Formula, Symmetry, Method, Integrated IR intensity (strongest peak) [km/mol]
Bi2ZnB2O7 (bismuth zinc oxyborate), Pba2, ML-r2SCAN, 1818
RbScS2, R-3m, ML-r2SCAN, 1683
NdGaO3 (neodymium gallate), Pnma, ML-r2SCAN, 735
Be2WO5, C2, ML-r2SCAN, 1640
BaZn7Pd8F48, R-3, ML-r2SCAN, 3014
BaScBeAgS5, I23, ML-r2SCAN, 1422
Rb3NaSn2ClF9, R-3c, ML-r2SCAN, 929
Sc2Ge2O7 (scandium pyrogermanate), Fd-3m, ML-r2SCAN, 4234
AgFeMo4O14, I4, ML-r2SCAN, 7926
KCaAsO4·8H2O, Amm2, ML-r2SCAN, 5709
C9H18B10, P-1, ML-r2SCAN+rVV10 and r2SCAN, 721
SrGaON, Pca21, ML-r2SCAN, 542